Estimates, from a fitted model

# ML-estimated characteristic Debye temperature [K]
CaCu1.674Au0.186P2: 325
TaBRh: 355
Cr4Yb3LaC6: 366
KSmSe2: 230
NaSb2O6: 442
AlAu3 (I4/mmm): 153
Ti2CSe: 621
NiSb3: 239